Estimated by a model fitted to DFT

| Formula | Case | Theory | Pairing energy for neutral defects (isolated defects minus complex) [eV] |
|---|---|---|---|
| zinc blende SiGe | tin–vacancy defect pair (Sn(Ge)–v(Si)), ordered arrangement of the alloy atoms | ML-predicted HSE06 | 0.78 |